All values below are estimates from a machine-learned model of what the named method would give, not calculations or measurements. Some random noise has been added.

Modelling Zn at an interstitial site at the Gd$_{5}$Si$_{3}$/Si (111) interface (remark: an idealized interface) with ML-r²SCAN, one finds that the dopant segregation energy (positive if the dopant prefers the semiconductor interior to every interface site) is about -2.1 eV.
When Au (111)/NiGe (011) with B at 0.87 monolayer coverage between film and substrate (remark: this method has passed no lab check, and failed one on pairs that react) is treated with ML-r²SCAN+rVV10, the interfacial work of separation is 1.6 J/m2.
At the ML-r²SCAN level, the interfacial work of separation (both surfaces relaxed, impurity retained by the one that binds it more strongly) for the Os (0001)/VB (111) interface after the addition of a sheet density of 7.6e14 H atoms per cm² (remark: not checked against measurements) is about 3.44 J/m2.
The entry for W (110) on Ti-terminated Ti$_{5}$Si$_{3}$ (0001) with H at 0.13 monolayer coverage trapped beneath the film (remark: not checked against measurements) records the ML-r²SCAN film-substrate work of separation (including relaxation, with the impurity remaining on the surface where it is more stable) as 3.1 J/m2.
For a vacancy on the In sublattice neighboring Hf on the Ga site in CuAu-I ordered GaInAs2 (alloy in an ordered configuration), ML-HSE gives the binding energy of the complex for neutral defects (energy released on pairing) as 0.7 eV.
As for the Ni (111)/Hf-terminated SrHfO$_{3}$ (010) boundary decorated with Zr impurities at 3.0e14 cm⁻² (remark: this method failed a lab check: a work of adhesion's change between two substrates), the work of adhesion (energy per area to part the interface into relaxed surfaces, leaving the impurity where the energy is lower) with ML-r²SCAN+rVV10 comes out at 2.6 J/m2.
Within the ML-r²SCAN approximation, the solute segregation energy (energy with the dopant at its preferred interface site less that with it in the semiconductor) for Zn at an interstitial site at the interface between NbAu$_{2}$ and Si (111) (remark: an idealized interface) takes the value -2.4 eV.
Question: For Cl_i-Nb_i in wurtzite AlN (P63mc, hexagonal), what is the binding energy (positive if they attract) (between neutral defects) in ML-HSE? Answer: 4.5 eV.
If ML-HSE is used for the B interstitial neighboring Bi replacing Si (Bᵢ–Bi_Si) in zinc blende SiGe (long-range-ordered alloy), the resulting binding energy (positive if they attract) (between neutral defects) is about 0.7 eV.
Going by ML-HSE, the binding energy of the complex (neutral defects, > 0 is attractive) for the Zn-N pair (Zn_i–N_i) in CuAu-type InGaAs2 (alloy in an ordered configuration) should be 2.00 eV.
We consider the complex formed by interstitial zinc and interstitial zinc in diamond cubic Si, for which the ML-HSE binding energy of the complex (positive = bound) for neutral pair from neutral constituents is 0.7 eV.
The ML-HSE number for the pairing energy for neutral defects (positive if bound) of a vacancy of Ti next to Y on Ti's site in tetragonal SrTiO3 (I4/mcm) is about -1.68 eV.
Note that the ML-r²SCAN+rVV10 work of separation (relaxed, with the impurity staying on whichever surface gives the lower energy) for a layer of K (110) on a substrate of Ni$_{2}$Si (100) with 7.7e14 Cl atoms per square centimetre sandwiched between them (remark: this method has passed no lab check, and failed one on pairs that react) is 0.78 J/m2.
The value we adopt for the ML-r²SCAN relaxed adhesion energy (work per area to split the interface, minimized over which surface keeps the impurity) of an overlayer of Pb (111) on Pb-terminated PbTiO$_{3}$ (100) with 1 ML of S at the buried interface (remark: not checked against measurements) is about 0.3 J/m2.
At the ML-HSE level, the neutral binding energy (referenced to the two isolated neutral defects, positive if pairing is favoured) for the Mo vacancy with a single Cl atom replacing S as its nearest neighbour in 1L-MoS$_{2}$ is about 2.38 eV.
With exchange and correlation described by ML-HSE, the neutral binding energy (referenced to the two isolated neutral defects, positive if pairing is favoured) for an extra B atom on the monolayer as a nearest neighbour of an added Ta atom on top of the layer in 1L-MoTe$_{2}$ is -0.1 eV.
ML-r²SCAN+rVV10 | Hf (0001) on Pd$_{2}$Si (11-21) with F at 0.42 monolayer coverage where the two meet (remark: this method has passed no lab check, and failed one on pairs that react) | separation energy per unit area (after relaxation, impurity kept on the side that minimizes the energy) | 1.8 J/m2
